# Properties predicted by machine learning for known or invented materials

ML-r2SCAN meta-GGA predicts that a neutral nickel vacancy in Ni<sub>7</sub>Fe (Fm-3m) (Ni-rich limit) has an energy of formation with atoms fixed at their unrelaxed positions of 1.69 eV. ML-r2SCAN, against HSE06's band edges predicts that palladium at an interstitial site in MgSiO<sub>3</sub> (magnesium metasilicate) (P2<sub>1</sub>/c) has a deepest defect level measured from the nearest band edge of 2.59 eV. ML-r2SCAN meta-GGA predicts that Ni<sub>6</sub>Zn<sub>5</sub>Rh (Immm) has a ratio of bulk to shear moduli (K/G) of 2.65. ML-r2SCAN meta-GGA predicts that tetragonal RaY2ZnO5 (I4/mcm) has an electron effective mass m<sub>e</sub>* along the c direction of 0.75 m₀.